Machine-learning estimates, not calculations

At the estimated HSE06 level, the As_Ga-Mo_Ga pair in wurtzite GaN shows a complex binding energy, As_Ga(+2) + Mo_Ga(0) → As_Ga–Mo_Ga(+2) of 0.28 eV.
At the ML-estimated HSE06 level, B occupying one Al site and an extra K atom between lattice sites on neighbouring sites in wurtzite AlN shows an energy gain upon B_Al(0) + K_i(-1) → B_Al–K_i(-1) of 1.04 eV.